Surrogate-model predictions for known or invented materials (not simulated directly)

With ML-HSE06 on a learned potential's paths, we obtain for gallium interstitial migration in Au3Sc2GaO6 (space group C2/m, monoclinic) (ion charge: 2, path: the easiest) an E_m of 0.86 eV.
With ML-r2SCAN on a learned potential's paths, we obtain for V(Ca) migration in CaMgPd2 (space group P4/mmm, tetragonal) (path: the easiest) an E_m of 0.53 eV.
With ML-HSE06 on a learned potential's paths, we obtain for V(O) migration in cadmium metatitanate (space group R-3, rhombohedral) (ion charge: -2, path: the easiest) an E_m of 0.77 eV.
With ML-r2SCAN on a learned potential's paths, we obtain for V(B) migration in boron monophosphide (space group F-43m, cubic) (ion charge: 2, path: the easiest) an E_m of 3.70 eV.
Calculations on sulfur interstitial migration in ε-diindium trisulfide (path: the easiest) with ML-r2SCAN on a learned potential's paths yield an E_m of 0.41 eV.
Calculations on V(O) migration in Ca2Ga2GeO7 (space group P21, monoclinic) (ion charge: -2, path: the easiest) with ML-HSE06 on a learned potential's paths yield an E_m of 0.54 eV.
Calculations on Rh migration by the vacancy mechanism in Rh (space group Pm-3n) (path: the easiest) with ML-r2SCAN on a learned potential's paths yield an E_m of 1.63 eV.
Calculations on V(Cs) migration in Cs2Bi2(SeO3)3F2 (space group Cm, monoclinic) (ion charge: 1, path: the easiest) with ML-r2SCAN on a learned potential's paths yield an E_m of 0.76 eV.
Calculations on V(Sr) migration in Sr4Si3TiO12 (space group I4mm, tetragonal) (ion charge: 2, path: the easiest) with ML-r2SCAN on a learned potential's paths yield an E_m of 3.77 eV.
With ML-r2SCAN on a learned potential's paths, we obtain for V(Ca) migration in Ca3Al2O5Se (space group P4/mmm, tetragonal) (ion charge: 2, path: the easiest) an E_m of 1.66 eV.
Calculations on V(Ag) migration in AISe (space group I-42d, tetragonal) (ion charge: 1, path: the easiest) with ML-r2SCAN+rVV10 on a learned potential's paths yield an E_m of 0.55 eV.
Calculations on fluorine interstitial migration in Ca5(SbO4)3F (space group P63/m, hexagonal) (ion charge: -1, path: the easiest) with ML-r2SCAN on a learned potential's paths yield an E_m of 0.50 eV.
With ML-r2SCAN on a learned potential's paths, we obtain for V(O) migration in baria (space group P63mc, hexagonal) (ion charge: -2, path: the easiest) an E_m of 0.76 eV.
With ML-r2SCAN on a learned potential's paths, we obtain for V(Ga) migration in Ni4Ga5 (space group I4/mmm, tetragonal) (path: the easiest) an E_m of 0.47 eV.
With ML-r2SCAN on a learned potential's paths, we obtain for silver interstitial migration in Ag2ZnSiSe4 (space group Pmn21, orthorhombic) (ion charge: 1, path: the easiest) an E_m of 0.15 eV.
With ML-HSE06 on a learned potential's paths, we obtain for V(P) migration in Mg3SbP (space group P63cm, hexagonal) (path: the easiest) an E_m of 1.60 eV.
Calculations on O migration by the vacancy mechanism in Ta2WO7 (space group P21/c) (path: the easiest) with ML-r2SCAN+rVV10 on a learned potential's paths yield an E_m of 1.35 eV.
Calculations on Mg migration by the vacancy mechanism in La3MgGaS7 (space group P63) (charge: 2, path: the easiest) with ML-r2SCAN on a learned potential's paths yield an E_m of 1.38 eV.
With ML-HSE06 on a learned potential's paths, we obtain for germanium interstitial migration in V2Ir2Ge9 (space group Imm2, orthorhombic) (path: the easiest) an E_m of 0.47 eV.
With ML-HSE06 on a learned potential's paths, we obtain for oxygen interstitial migration in GaPaO4 (space group P2/c, monoclinic) (ion charge: 1, path: the easiest) an E_m of 1.11 eV.
With ML-r2SCAN on a learned potential's paths, we obtain for calcium interstitial migration in CaPd (space group Pm-3m, cubic) (path: the easiest) an E_m of 0.18 eV.
Calculations on O migration by the vacancy mechanism in TaZr8O7 (space group Cmmm) (path: the easiest) with ML-r2SCAN on a learned potential's paths yield an E_m of 2.02 eV.
With ML-r2SCAN on a learned potential's paths, we obtain for V(O) migration in Ni2TeO4 (space group P4122, tetragonal) (ion charge: -2, path: the easiest) an E_m of 0.78 eV.
Calculations on V(Cd) migration in Cd3(SeO4)2 (space group P21/c, monoclinic) (ion charge: 2, path: the easiest) with ML-r2SCAN+U on a learned potential's paths yield an E_m of 1.09 eV.